ML-r2SCAN+rVV10 gives Sc$_{3}$AlCuPoTe$_{16}$ [I2$_{1}$2$_{1}$2$_{1}$, No. 24] a vibrational Helmholtz free energy at 1000 K of -514 meV per atom. ML-DFT-r2SCAN predicts that TaVMnGa [F$\bar{4}$3m, No. 216] has a degree of spin polarization of the current of -55 %. ML-r2SCAN with HSE06 band edges gives the RhGe–GaN(0001) interface (remark: this method failed a lab check) a barrier height Φ$_{Bp}$ of 2.12 eV. ML-DFT-r2SCAN gives Hf2ReIr [Fm-3m] a reflectance at 650 nm of 53.5 %. ML-DFT-r2SCAN gives SmTl$_{3}$Mo$_{4}$O$_{16}$F$_{4}$ [P2$_{1}$/c, No. 14] an energy offset of the second conduction band from the first of 0.01 eV. ML-DFT-r2SCAN predicts that Hf2NbCr5 [Pbam] has a volume-normalised absorption cross-section of a small spherical particle in water over 400–700 nm of 9.8 μm²/μm³. ML-r2SCAN+rVV10 shifted to the HSE06 gap predicts that Cd$_{2}$AuGaSe$_{4}$ [I$\bar{4}$2m, No. 121] has an E$_{onset}$ (direct absorption, α = 1/μm) of 0.89 eV. ML-DFT-r2SCAN gives RbNaCd5Se6S [P21/m] a magnetic moment per atom of 0.000 μB/atom.